Machine-learning estimates, not calculations

{"formula": "Fm-3m PrH2(111) covered by Pm-3m TbMg(111)", "xc": "estimated r²SCAN+rVV10", "W_sep [J/m²]": 1.5}